Estimated by a model fitted to DFT

monoclinic HfO2, lutetium dopant on a hafnium site next to a nitrogen interstitial
functional: ML-HSE06
complex binding energy (Lu_Hf^- + N_i^0 -> (Lu_Hf-N_i)^-, positive means attraction): 0.23 eV